Surrogate-model predictions for materials that may not exist (not first-principles results):

compound  symmetry  functional  universal anisotropy index
Cu4MnS5  I-4  ML-r²SCAN  1.09
CoAl3  Pnma  ML-r²SCAN  0.55
Nb6BN2  P-31m  ML-r²SCAN  0.160
La4RhNi2  C2/m  ML-r²SCAN  1.61
Ni2Mo2PdPtO12  P1  ML-r²SCAN  0.57
Pt2PdSe6  Pmn21  ML-r2SCAN+rVV10  4.5
Dy3Mn3Ga2Si  P-62m  ML-r²SCAN  0.44
Y3Mg3RhGeAg  P-6  ML-r²SCAN  0.62
Y3B2Zn3In  Amm2  ML-r²SCAN  0.60
La3Sc2S7  C2/m  ML-r²SCAN  0.46
Cr14In8Ga7Si7C  Pm-3m  ML-r²SCAN  0.084
Tm4Cr9In3O24  P2/c  ML-r2SCAN+U  0.160
Fe3Cr2Ti(PS4)6  P21/c  ML-r2SCAN+U  1.69
BaAgZnSb2  I-4m2  ML-r2SCAN+rVV10  2.06
YIr2P  I41/amd  ML-r²SCAN  0.33
LaCo6Sn3Si  P-6m2  ML-r²SCAN  0.195
Sr4AlCa3  P63/mmc  ML-r²SCAN  0.79
Zr2ZnC  R-3m  ML-r²SCAN  2.27
Zn5PtAu4  P4/mmm  ML-r²SCAN  7.5
CeI2Cl2  Immm  ML-r2SCAN+rVV10  4.0
TaV2N  Cmcm  ML-r²SCAN  0.101
Mg2Mn3Co8Ge3  Pm  ML-r²SCAN  0.56
NbMo2Ga2  F4132  ML-r²SCAN  0.118
Mn2V4Fe5PdPt6  P-3m1  ML-r²SCAN  1.00
NiSnGe  F-43m  ML-r²SCAN  0.098
Ca5AuSe8  F-43m  ML-r²SCAN  1.57
Zr2InIr  P-4m2  ML-r²SCAN  0.62
Pt2NiAl  P4/mmm  ML-r²SCAN  0.41
ordered Ba0.5Sr0.5CaP2O7  Fmm2  ML-r²SCAN  0.29
Bi2ThHfO7  Cmcm  ML-r²SCAN  0.56
ZnSnAsP  I212121  ML-r²SCAN  0.54
CaZrAs2  R-3m  ML-r²SCAN  0.65